Estimates, from a fitted model

# ML-estimated maximum zone-centre phonon frequency [cm^-1]; ML-estimated room-temperature thermal conductivity [W/(m K)]; ML-estimated Debye temperature [K]
NbF₂O (space group C2, no. 5), 800 5.2 338
Pr₂Pb₄O₇, 540 1.65 208
BaTi₄Cu₃O₁₂, 740 2.91 552
CoTi₄Sb₄, 310 2.57 309
Sr₃Ta₂ZnO₉, 840 2.32 364
CaGe2O2N2, 900 6.4 472
AgBiO₂, 580 1.75 192
LuH₁.₉₆N₀.₀₁₉O₀.₀₀₁, 1200 44.4 371